Neural-network predictions for real and hypothetical materials:

Q: What does ML-DFT (r2SCAN) give for Pr₂Zn₆Mg₃ (space group P6̄2m)?
A: The zero-point energy (ZPE) is 26.1 meV atom⁻¹.